Surrogate-model predictions

We ran ML-estimated r2SCAN+rVV10 on Cu3Au(100) [Pm-3m] on a BeSe(100) [F-43m] substrate (remark: this method failed a lab check: work of separation) and found that its work of separation W_sep is 1.57 J/m². When PbCl2(100) [Pnma] on a HfO2(111) [Fm-3m] substrate is calculated with ML-estimated r2SCAN+rVV10, the work of separation W_sep is 0.38 J/m². We ran ML-estimated r2SCAN+rVV10 on LaZn5(0001) [P6/mmm] on a GaSe(0001) [P63/mmc] substrate (remark: this method failed a lab check: work of separation) and found that its work of separation W_sep is 0.52 J/m². We ran ML-estimated r2SCAN+rVV10 on LaNi2(100) [Fd-3m] on a Mo5Ge3(100) [I4/mcm] substrate and found that its work of separation W_sep is 2.56 J/m². When SmRh(100) [Pm-3m] on a CoB(210) [Pnma] substrate is calculated with ML-estimated r2SCAN+rVV10, the work of separation W_sep is 3.96 J/m². We ran ML-estimated r2SCAN+rVV10 on Nb(100) [Im-3m] on a Ti5Se4(110) [I4/m] substrate and found that its work of separation W_sep is 2.37 J/m². We ran ML-estimated r2SCAN+rVV10 on PtSn(10-10) [P63/mmc] on a TaNi3(010) [Pmmn] substrate and found that its work of separation W_sep is 3.23 J/m². When YH2(111) [Fm-3m] on a Ge2As2Te5(0001) [P-3m1] substrate is calculated with ML-estimated r2SCAN+rVV10 (remark: this method failed a lab check: work of separation), the work of separation W_sep is 1.06 J/m². We ran ML-estimated r2SCAN+rVV10 on BaNb4O6(001) [P4/mmm] on a ScAl3(111) [Pm-3m] substrate and found that its work of separation W_sep is 1.45 J/m². When SnTe(100) [Fm-3m] on a CaS(100) [Fm-3m] substrate is calculated with ML-estimated r2SCAN+rVV10, the work of separation W_sep is 0.37 J/m². We ran ML-estimated r2SCAN+rVV10 on TiRu(111) [Pm-3m] on a CaZnF4(112) [I41/a] substrate (remark: this method failed a lab check: work of separation) and found that its work of separation W_sep is 1.75 J/m². When the Al(001)/Co2Si-structured Ni2Si(210) interface is calculated with ML-estimated r2SCAN+rVV10 (remark: this method has passed no lab check, and failed one on pairs that react), the work of separation W_sep is 3.18 J/m².